# Learned estimates of DFT results for possibly hypothetical materials (not simulated directly)

ML-r2SCAN+rVV10 with HSE06 band edges run on BiOCl monolayer on a TaSe₂ electrode (remark: this method failed a lab check) finished: electron injection barrier = 0.93 eV
ML-r2SCAN with HSE06 band edges run on Fe3Ge on SiGe(110) (remark: this method failed a lab check) finished: electron injection barrier = 0.61 eV
ML-DFT (r2SCAN) run on CoAl₂GaO₆ in C2/c, No. 15 finished: hole eff. mass = 6.6 m_0
ML-hybrid DFT (HSE06) run on MgGeN₂ in Pna2₁, No. 33, carbon-for-nitrogen substitution (remark: further charges may be stable) finished: acceptor level (0/-) above Ev = 1.94 eV
ML-r2SCAN+rVV10 run on Pb₂Fe(TiN)₆ in P3̄, No. 147 finished: bulk modulus B0 = 105 GPa
ML-r2SCAN with HSE06 band edges run on Si3N4 in P31c, O on N's site (remark: further charges may be stable) finished: donor level (+/0) above Ev = 4.01 eV
ML-DFT (r2SCAN) run on NaBeP in P4/nmm, No. 129 finished: rigidity modulus = 37.8 GPa
ML-DFT (r2SCAN) run on Y₂Al₃Sn₄ in Cmce, No. 64 finished: bulk modulus B0 = 68 GPa
ML-hybrid DFT (HSE06) run on Cs₂Ti₂S₉ in R3, No. 146 finished: ε_inf = 5.14
ML-hybrid DFT (HSE06) run on MgGeAs2 in I-42d, Si on As's site (remark: further charges may be stable) finished: donor level (+/0) above Ev = 0.01 eV
ML-HSE06 with spin–orbit coupling run on In₀.₁₂₅Al₀.₅₆₂₅Ga₀.₃₁₂₅N/ZnO heterojunction on ZnO(0001) (remark: this method failed a lab check) finished: valence band offset of In₀.₁₂₅Al₀.₅₆₂₅Ga₀.₃₁₂₅N with respect to ZnO = -0.27 eV
ML-r2SCAN+rVV10 run on a-Sb₀.₆₉Ge₀.₂₂Te₀.₀₉ (remark: a learned potential made the glass) finished: modulus of elasticity = 34.5 GPa
ML-DFT (r2SCAN) run on Re₅Zr₃ in P4/nmm, No. 129 finished: bulk modulus B0 = 239 GPa
ML-r2SCAN+rVV10 run on a-Sb₀.₄₃Te₀.₂₉Al₀.₂₈ (remark: a learned potential made the glass) finished: modulus of elasticity = 36.7 GPa
ML-DFT (PBEsol) run on NaHg4Sb3 in P63/mmc, (10-12) surface finished: surface energy = 0.30 J/m²
ML-r2SCAN with HSE06 band edges run on FeAlTeO₆ in P3̄1c, No. 163, tellurium monovacancy (remark: further charges may be stable) finished: acceptor level (0/-) above Ev = 1.79 eV
ML-r2SCAN with HSE06 band edges run on Ir₂Si on top of InGaAs₂(001) (remark: this method failed a lab check) finished: electron injection barrier = 0.01 eV
ML-r2SCAN+rVV10 run on Rb₇CuGe₃P₅ in P6₃/mmc, No. 194 (remark: without LO-TO splitting) finished: ω_max(Γ) = 403 cm⁻¹
ML-r2SCAN+rVV10 run on amorphous Ba₀.₃₉Y₀.₃₂As₀.₁₆Sb₀.₁₃ alloy (remark: a learned potential made the glass) finished: modulus of elasticity = 30.3 GPa
ML-DFT (r2SCAN) run on Rb₄AgPu₃O₁₂ in Fmm2, No. 42 finished: average electron effective mass = 3.5 m_0
ML-r2SCAN with HSE06 band edges run on Ba2V2O7 in Cmc21, Br on O's site (remark: further charges may be stable) finished: donor level (+/0) above Ev = 2.68 eV
ML-DFT (r2SCAN) run on Rh₂CuSn in P6₃/mmc, No. 194, (101̄3)-oriented surface finished: electron work function = 4.62 eV
ML-r2SCAN+rVV10 run on a-In₀.₃₈As₀.₃₅Si₀.₂₇ (remark: a learned potential made the glass) finished: formation energy per atom = -0.16 eV/atom
ML-r2SCAN with HSE06's shift run on amorphous Ge88Si12 oxide (remark: a learned potential made the glass; this method failed a lab check) finished: estimated Tauc optical gap = 5.06 eV